Estimates, from a fitted model

# ML-estimated lattice parameter a [Å]; ML-estimated mean atomic volume [Å³]; ML-estimated shear modulus [GPa]; ML-estimated melting point [K]
Au1 Cl1 H10 O6 (P4_1, No. 76) is 7.87 9.88 10.4 450
La4Zn3O8 (I4/mmm) is 3.807 14.48 52 1700
Mn1.7Cd1.3TeO6 (R-3) is 8.28 12.51 47.9 1500
Ag3 Te4 Ti1 (P-43m, No. 215) is 6.41 30.0 9.2 930
Ce1 Cr4 Ga8 (I4/mmm, No. 139) is 7.55 16.05 60 1300
Au1 Ca2 Pb1 (F-43m, No. 216) is 7.90 26.6 22.4 1300
Ba1 Mn1 Pr1 Te4 (I4/mmm, No. 139) is 8.80 33.2 18.6 1400
Mn3Rh0.6N0.87Cl0.4 (Pm-3m, No. 221) is 4.162 12.83 72 1500
YAg3(VO3)4 (Im-3) is 8.76 11.37 61 1300
Mn2.84Sn0.16O4 (I4_1/amd, No. 141) is 8.05 10.94 53 1700
Ge4 Mg1 Ni1 (I4/mcm, No. 140) is 7.03 17.07 44.9 880
Bi2 Mn2 Yb1 (P-3m1, No. 164) is 4.620 28.0 21.8 1200
Ge1 Ir1 Tm1 (F-43m, No. 216) is 7.26 18.11 68 2100
In0.94Cu0.06 (I4/mmm, No. 139) is 7.37 25.7 11.4 410
ZrRh5Al (P4/mmm) is 3.813 14.68 94 1900
Mg1 N1 Na1 (F-43m, No. 216) is 5.230 13.43 54 1400